Machine-learning estimates, not calculations

h-BN (space group P63/mmc), sodium in an interstitial position neighboring niobium replacing boron by ML-estimated HSE (remark: shallow levels aren't counted) → transition level above valence band (+2/+1) 1.63 eV
wurtzite GaN (space group P63mc), Re on Ga's site next to interstitial Be by estimated HSE (remark: shallow levels aren't counted) → transition level above valence band (+3/+2) 1.29 eV
molybdenite (MoS2) (space group P63/mmc), yttrium replacing molybdenum neighboring beryllium replacing molybdenum by surrogate HSE (remark: shallow levels aren't counted) → transition level above valence band (-2/-3) 1.33 eV
HfZrO4 (space group Pc), Ga on Zr's site next to interstitial Be, an ordered alloy by estimated HSE (remark: shallow levels aren't counted) → transition level above valence band (-1/-3) 5.32 eV
diamond-cubic Ge (space group Fd-3m), In on Ge's site next to interstitial C by surrogate HSE (remark: shallow levels aren't counted) → transition level above valence band (0/-1) 0.46 eV
monoclinic ZnGaInO4 (space group P2/m), titanium replacing gallium neighboring magnesium replacing gallium, ordered alloy by ML-HSE (remark: shallow levels aren't counted) → transition level above valence band (+1/0) 0.06 eV
β-Si3N4, tin replacing silicon neighboring cadmium replacing silicon by surrogate HSE (remark: shallow levels aren't counted) → transition level above valence band (0/-1) 0.89 eV
orthorhombic HfO2 (space group Pca21), sulfur replacing oxygen neighboring magnesium replacing hafnium by ML-estimated HSE (remark: shallow levels aren't counted) → transition level above valence band (+2/0) 2.15 eV
cubic BAs (space group F-43m), Cl on As's site next to Ga on B's site by ML-predicted HSE (remark: shallow levels aren't counted) → transition level above valence band (+2/+1) 0.63 eV
c-Si, magnesium on a lattice site neighboring arsenic on a lattice site by ML-HSE (remark: shallow levels aren't counted) → transition level above valence band (0/-1) 0.33 eV
wurtzite AlN, cobalt in an interstitial position neighboring yttrium replacing aluminum by ML-predicted HSE (remark: shallow levels aren't counted) → transition level above valence band (+3/+2) 0.19 eV
4H-SiC, vanadium replacing silicon neighboring titanium replacing silicon by ML-HSE (remark: shallow levels aren't counted) → transition level above valence band (+1/0) 1.06 eV
zinc blende GaAs (space group F-43m), molybdenum replacing gallium neighboring carbon replacing arsenic by ML-HSE (remark: shallow levels aren't counted) → transition level above valence band (+1/0) 0.46 eV
corundum (Al2O3), yttrium replacing aluminum neighboring lutetium replacing aluminum by ML-estimated HSE (remark: shallow levels aren't counted) → transition level above valence band (+2/+1) 0.15 eV
rutile SnO2 (space group P42/mnm), C on Sn's site next to interstitial H by ML-predicted HSE (remark: shallow levels aren't counted) → transition level above valence band (+2/+1) 0.05 eV
monoclinic Ga2O3, lithium in an interstitial position neighboring titanium replacing gallium by ML-estimated HSE (remark: shallow levels aren't counted) → transition level above valence band (+2/+1) 3.11 eV
monoclinic ZrO2, manganese in an interstitial position neighboring lithium in an interstitial position by surrogate HSE (remark: shallow levels aren't counted) → transition level above valence band (+1/0) 4.24 eV
sinoite (Si2N2O), carbon in an interstitial position neighboring phosphorus replacing silicon by ML-HSE (remark: shallow levels aren't counted) → transition level above valence band (+1/0) 3.06 eV
cubic Sc2O3, scandium vacancy defect neighboring carbon replacing oxygen by ML-HSE (remark: shallow levels aren't counted) → transition level above valence band (-1/-3) 4.39 eV
cubic diamond (C), fluorine in an interstitial position neighboring nitrogen on a lattice site by ML-predicted HSE (remark: shallow levels aren't counted) → transition level above valence band (0/-1) 4.62 eV
zinc blende Si0.5Ge0.5, sulfur replacing silicon neighboring oxygen replacing germanium, ordered alloy by ML-predicted HSE (remark: shallow levels aren't counted) → transition level above valence band (+1/0) 0.48 eV
rhombohedral AlLaO3 (space group R-3c), lithium in an interstitial position neighboring gallium replacing lanthanum by ML-HSE (remark: shallow levels aren't counted) → transition level above valence band (+2/+1) 0.22 eV
hafnon (HfSiO4), gallium replacing hafnium neighboring barium replacing silicon by ML-estimated HSE (remark: shallow levels aren't counted) → transition level above valence band (+2/+1) 0.04 eV
hexagonal La2O3 (space group P-3m1), C on La's site next to Nb on La's site by estimated HSE (remark: shallow levels aren't counted) → transition level above valence band (+3/+1) 3.61 eV
quartz (SiO2) (space group P3221), oxygen self-interstitial neighboring cadmium replacing silicon by ML-estimated HSE (remark: shallow levels aren't counted) → transition level above valence band (+2/+1) 0.18 eV
wurtzite BeO, oxygen vacancy defect neighboring phosphorus replacing oxygen by surrogate HSE (remark: shallow levels aren't counted) → transition level above valence band (-1/-3) 8.72 eV